These calculated values have been blurred a little, so none is exact.

Turning to Ca on Al's site next to Ca on Al's site in wurtzite AlN (P63mc), the approximate HSE E_bind for Fermi energy at the valence band edge (energy released on pairing) amounts to about 0.14 eV.
The approximate PBE0 data give the E_bind for (S_O–H_i)^••••••• from S_O^•••••• + H_i^• (energy released on pairing) for the H-S pair (H_i–S_O) in monoclinic HfO2 (P2_1/c, #14) (remark: S_O–H_i(+7) is lower with its parts further apart; S_O–H_i(+7) may not be converged; the host may rearrange around S_O(+6); S_O(+6) may not be converged; a level of S_O–H_i may be missing) as -1.05 eV.
[approximate HSE] The E_bind for (O_S–V_W)^× from O_S^× + V_W^× (energy released on pairing) for the vacancy-O pair (V_W–O_S) in 2H-WS2 is 0.69 eV.
Estimated E_bind for (F_O–Hf_Al)′′ from F_O′ + Hf_Al′ (energy released on pairing) for F on O's site next to Hf on Al's site in α-Al2O3 (R-3c) (approximate PBE0): 2.8 eV.
When the Sb-Sb pair (Sb_Si–Sb_Si) in zinc blende Si0.5Ge0.5 (F-43m, #216, ordered alloy structure) is treated with approximate HSE, the E_bind for (Sb_Si–Sb_Si)^•• from Sb_Si^• + Sb_Si^• (energy released on pairing) is about -0.73 eV.
Approximate HSE | the Se-As pair (Se_Si–As_Si) in diamond cubic Si | E_bind for (As_Si–Se_Si)^× from As_Si^• + Se_Si^× + e⁻ (energy released on pairing) | 0.84 eV
Within approximate r²SCAN, the E_bind for (Sn_Si–V_Si)′′′′ from Sn_Si^× + V_Si′′′′ (energy released on pairing) for the vacancy-Sn pair (V_Si–Sn_Si) in alpha-quartz SiO2 (P3_221, #154) (remark: Sn_Si–v_Si(-4) may not be converged; Sn_Si–v_Si can rearrange into a lower defect; v_Si(-4) may not be converged) comes to 2.0 eV.
Approximate r²SCAN | the N-Mg pair (N_O–Mg_Si) in alpha-quartz SiO2 (P3_221, #154) (remark: Mg_Si–N_O(-3) may not be converged; Mg_Si–N_O can rearrange into a lower defect) | E_bind for (Mg_Si–N_O)′′′ from Mg_Si′′ + N_O′ (energy released on pairing) | -1.84 eV
For a system consisting of an oxygen divacancy (V_O–V_O) in rutile GeO2, the approximate r²SCAN E_bind for (V_O–V_O)^•• from V_O^× + V_O^•• (energy released on pairing) is about 1.86 eV.
The approximate r²SCAN number for the E_bind for (N_O–F_i)^× from N_O^• + F_i′ (energy released on pairing) of the F-N pair (F_i–N_O) in monoclinic HfO2 (remark: N_O–F_i(0) can rearrange into a lower defect; N_O–F_i can rearrange into a lower defect; F_i can rearrange into a lower defect) is 1.62 eV.
Here the E_bind for (B_C–V_C)^• from B_C′ + V_C^•• (energy released on pairing) for B on C's site next to a vacancy of C in C (Fd-3m) is given by approximate HSE as 2.70 eV.
The entry for the N-La pair (N_O–La_Zr) in baddeleyite (ZrO2) records the approximate PBE0 E_bind for (La_Zr–N_O)^• from La_Zr′ + N_O^•• (energy released on pairing) as about 0.91 eV.
Modelling the P-C pair (P_Si–C_Si) in diamond cubic Si with approximate HSE, one finds that the E_bind for Fermi energy at mid-gap (energy released on pairing) is -0.41 eV.
System: the N-N pair (N_O–N_O) in rhombohedral LaAlO3 (R-3c, #167); functional: approximate r²SCAN; E_bind for (N_O–N_O)^× from N_O^× + N_O^× (energy released on pairing): about 0.92 eV.
In approximate HSE, the E_bind for (B_Ge–Sb_Si)^× from B_Ge′ + Sb_Si^• (energy released on pairing) associated with the Sb-B pair (Sb_Si–B_Ge) in zinc blende Si0.5Ge0.5 (ordered alloy structure) is about 0.3 eV.
